PbSeO4 (C2/c), at 300 K / ML-r2SCAN / median lifetime (heat carriers): 2.75 ps
CsCaHgI5 (C2/c) / ML-r²SCAN+rVV10 / density: 4.57 g/cm³